| crystal | method | remark | average bond length [Å] |
|---|---|---|---|
| Sn0.54Al0.26Zn0.2O1.67 glass | ML-r2SCAN+rVV10 | a learned potential made the glass | 1.997 |
| Si0.55Mg0.32La0.08Ti0.05OxNy glass (N/(N+O) = 0.66) | ML-r2SCAN+rVV10 | a learned potential made the glass | 1.973 |
| C67H12O5Y16 glass (2.606 g/cm3) | ML-r2SCAN+rVV10 | a learned potential made the glass | 1.810 |
| Ge26In9Se65 glass | ML-r2SCAN+rVV10 | a learned potential made the glass | 2.456 |
| Si0.8Al0.11Y0.09OxNy glass (N/(N+O) = 0.79) | ML-r2SCAN+rVV10 | a learned potential made the glass | 1.828 |
| amorphous Sr84Ti13Sn3 oxide | ML-r2SCAN+rVV10 | a learned potential made the glass | 2.460 |
| non-crystalline B14Ca10Y76 | ML-DFT (r2SCAN) | a learned potential made the glass | 3.388 |
| Ge13Sb39Se25Te23 glass | ML-r2SCAN+rVV10 | a learned potential made the glass | 2.737 |